Every entry in this file is a machine-learned estimate of what the listed functional would return, not a calculated or measured result. Some random noise has been added.

Within surrogate r2SCAN+rVV10, the relaxed work of separation (impurity left on the energetically preferred surface) for the Cd(0001)/litharge-type SnO(001) stack with Mn at a coverage of 0.87 ML between the layers (remark: this method failed a lab check: a work of adhesion's change between two substrates) comes to 1.27 J/m2.
We report the surrogate r2SCAN+rVV10 work of separation for TiAl(101) on Hf-ended SrHfO3(010) (orthorhombic perovskite structure) with C at an areal density of 6.5 nm^-2 trapped beneath the film (remark: this method failed a lab check: a work of adhesion's change between two substrates) as 1.76 J/m².
The surrogate r2SCAN+rVV10 prediction for the work of separation (relaxed, with the impurity staying on whichever surface gives the lower energy) of Si-ended X1 oxyorthosilicate-type La2SiO5(010) coated with Ru(0001), with 0.10 ML of O at the boundary (remark: this method failed a lab check: a work of adhesion's change between two substrates) is 1.3 J/m2.
For the relaxed separation energy per unit area for Al(111) in contact with HfO2(001) (tetragonal zirconia structure) across an interface containing 2.4 atoms of Cr per square nanometre (remark: not checked against measurements), the surrogate r2SCAN value is about 1.15 J/m².
For Bi(0001) in contact with Ti-ended aluminium diboride-type TiB2(0001) across an interface containing N impurities at 3.2e14 cm⁻² (remark: not checked against measurements), the surrogate r2SCAN relaxed separation work is 1.2 J/m2.
In this work, the relaxed work of separation (impurity left on the energetically preferred surface) for Pt(001) on matlockite-type BiOCl(001) with 7.9 atoms of Zr per square nanometre trapped beneath the film (remark: this method failed a lab check: a work of adhesion's change between two substrates) at the surrogate r2SCAN+rVV10 level is 1.3 J/m2.
For Ag(001) on W-ended tungsten carbide-type WC(0001) with 3.4 S atoms per square nanometre where the two meet (remark: this method has passed no lab check, and failed one on pairs that react), the work of separation after relaxation at the surrogate r2SCAN+rVV10 level of theory is 1.2 J/m².
At the surrogate r2SCAN+rVV10 level, the separation energy per unit area (after relaxation, impurity kept on the side that minimizes the energy) for the Cr(110)/TiSi-ended Mn5Si3-type Ti5Si3(10-11) junction incorporating Cl at a dose of 9.8e14 cm^-2 (remark: this method has passed no lab check, and failed one on pairs that react) is about 0.9 J/m².
Result for the Au(111)/Nb-ended NbB2(0001) (aluminium diboride structure) interface with C at 6.0 atoms per nm² (remark: this method has passed no lab check, and failed one on pairs that react), surrogate r2SCAN+rVV10 level, work of separation (relaxed, with the impurity staying on whichever surface gives the lower energy): 3.0 J/m2.
Entry for the W(110)/MgO(001) (rock salt structure) interface with 3/4 ML of O (remark: this method failed a lab check: a work of adhesion's change between two substrates): surrogate r2SCAN+rVV10 work of separation (relaxed separated slabs minus the joined interface, per unit area, with the impurity on its preferred side) = 0.84 J/m2.
Going by surrogate r2SCAN, the relaxed interfacial work of separation for the Co(0001)-on-MgGa2O4(001) (spinel structure) interface carrying a sheet density of 1.1e15 F atoms per cm² (remark: not checked against measurements) should be 0.39 J/m2.
Q: What is the surrogate r2SCAN relaxed adhesion energy (work per area to split the interface, minimized over which surface keeps the impurity) for Pb(111)/MgO(110) (rock salt structure) with C at a dose of 8.7e14 cm^-2 between film and substrate (remark: not checked against measurements)? A: 0.7 J/m2.
The surrogate r2SCAN+rVV10 functional places the relaxed separation work for the Zn(0001)/V-ended V3Si(111) (A15 structure) junction incorporating 6.6 atoms/nm² of Ti (remark: this method has passed no lab check, and failed one on pairs that react) at 3.14 J/m².
Surrogate r2SCAN work of adhesion (energy per area to part the interface into relaxed surfaces, leaving the impurity where the energy is lower) for the Rh(001)/fluorite-type CaF2(111) interface with a sheet density of 5.9e14 H atoms per cm² (remark: not checked against measurements): about 0.2 J/m².
Turning to Ir(111) bonded to ZnGa2O4(001) (spinel structure) with an amount of H equivalent to 1/2 ML in between (remark: this method failed a lab check: a work of adhesion's change between two substrates), the surrogate r2SCAN+rVV10 work of adhesion (energy per area to part the interface into relaxed surfaces, leaving the impurity where the energy is lower) amounts to about 0.7 J/m2.
In this work, the relaxed film-substrate work of separation for RuAl(110) bonded to rhombohedral perovskite-type LaAlO3(10-14) with B at an areal density of 9.9 nm^-2 in between (remark: this method failed a lab check: a work of adhesion's change between two substrates) at the surrogate r2SCAN+rVV10 level is 2.0 J/m².
For the In(101)/Al-ended AlB2(0001) (aluminium diboride structure) junction incorporating 0.57 ML of H (remark: this method has passed no lab check, and failed one on pairs that react), the work of separation expected from surrogate r2SCAN+rVV10 is 0.62 J/m².
